Estimates for ideal, clean interfaces

ScNiSb(110) (F-43m) on top of CsAuCl₃(112) (I4/mmm) / ML-predicted r2SCAN+rVV10 / work of separation: 1.83 J/m²
P63/mmc NiAs(10-11) on F-43m AlSb(110) / ML-predicted r2SCAN+rVV10 (remark: this method failed a lab check: work of separation) / work of separation: 1.34 J/m²